{"formula": "RbAcSnS4", "sg": "P21/m, #11", "xc": "ML-r2SCAN+rVV10", "conduction-band effective mass [m0]": 0.72}
{"formula": "B14H15NO2Se", "sg": "P-1, #2", "xc": "ML-r2SCAN+rVV10", "conduction-band effective mass [m0]": 6.1}